Properties predicted by machine learning:

- AlHgSbTe [R3m]: ML-r2SCAN+rVV10 mean lattice thermal conductivity with one isotope of each element at 300 K by the Boltzmann equation in r2SCAN 1.82 W/(m K)
- Nb12SbPt3 [Fm-3]: ML-DFT-r2SCAN energy of formation -0.39 eV/atom
- Si (110)/YPt2 interface, with segregated Sr: ML-r2SCAN with HSE06 band edges (remark: this method failed a lab check) electron barrier 0.62 eV
- IrScSi [Pnma]: ML-DFT-r2SCAN bulk modulus 181 GPa
- BaMg2P2 (10-11) on CsICl2 (11-20), lattice match 3: ML-r2SCAN+rVV10 with HSE06 band edges valence offset (film less substrate) 2.12 eV
- CdK2Rb2Sb2 [R-3m]: ML-r2SCAN+rVV10, quasi-harmonic to first order mean linear thermal expansion at 300 K by r2SCAN 26.6 10⁻⁶/K
- GaCu2PrSr2O7 [Ima2]: ML-DFT-r2SCAN mean electron mass 1.03 m_e
- Co2Tm4Si3Ge [P-1], (001) slab: ML-DFT-r2SCAN surface energy 1.23 J/m2
- film of TiN (001) on berlinite-structured GaPO4 (01−12): ML-r2SCAN+rVV10 (remark: this method failed a lab check) work of separation 1.22 J/m²
- Sn2Pb2O7 [Fd-3m], (110) slab: ML-DFT-r2SCAN work function 5.64 eV
- ZnO (10-10)/Ru2B3 interface: ML-r2SCAN with HSE06 band edges (remark: this method failed a lab check) electron barrier -0.11 eV
- B4Cu3V2O14 [P-1]: ML-DFT-r2SCAN mean electron mass 17.5 m_e
- TlBaKSiO4 [I-4]: ML-DFT-r2SCAN energy of formation -2.46 eV/atom
- La2Nd3As5S5 [I-4m2]: ML-DFT-r2SCAN energy of formation -1.78 eV/atom
- In0.9375Ga0.0625As0.9375Sb0.0625/Al0.125Ga0.875Sb on GaAs(001): ML-HSE06 with spin–orbit coupling (remark: this method failed a lab check) hole barrier from the first layer into the second -0.63 eV
- GaScSb2Te4Se3 [P1], (100) slab, from the bulk band edges: ML-DFT-HSE06 ionization energy 5.40 eV
- CH4NaClN2S [Pbca]: ML-r2SCAN+rVV10 mean electron mass 1.78 m_e
- Zr5InC6 [C2/m], neutral C vacancy, C-rich: ML-DFT-r2SCAN defect formation energy -0.18 eV
- Be4MgCaP4 [P2/m]: ML-DFT-r2SCAN energy of formation -0.68 eV/atom
- 2L-ZrCl2: ML-r2SCAN+rVV10 (remark: this method failed a lab check) work of separation 0.251 J/m²
- Nb(110) on Mo-ended Mo2B(001) (CuAl2 structure): ML-r2SCAN+rVV10 (remark: this method failed a lab check) work of separation 5.06 J/m²
- Au (100)–single-layer SnS2 interface: ML-r2SCAN+rVV10 unrelaxed work of separation 0.76 J/m²
- Zr3RhPdAuZn3 [P-6]: ML-DFT-r2SCAN bulk modulus 142 GPa
- ThRa3S7 [Imm2]: ML-DFT-r2SCAN mean electron mass 0.66 m_e
- Ga [Im-3m], dilute Zn solute: ML-DFT-r2SCAN heat of solution from its element 0.16 eV
- SrMg2Be11O14 [P21]: ML-r2SCAN+rVV10 shear modulus 116 GPa
- Ti8NiCa3F40 [Cm], (011) slab: ML-DFT-r2SCAN surface energy 0.24 J/m2
- Zr2MgYN [P4/mmm]: ML-DFT-r2SCAN (remark: without LO-TO splitting) top optical phonon 491 cm-1
- amorphous (ZrO2)0.595(TiO2)0.324(Bi2O3)0.081: ML-r2SCAN+rVV10 (remark: a learned potential made the glass) Young's modulus 118 GPa
- Ta4KrF22 [P-1]: ML-r2SCAN+rVV10 bulk modulus 14.5 GPa
- EuPuZr2BeH11 [Fmmm]: ML-DFT-HSE06 predicted band gap 0.00 eV
- diamond (100)/LaSi interface: ML-r2SCAN with HSE06 band edges (remark: this method failed a lab check) electron barrier 4.21 eV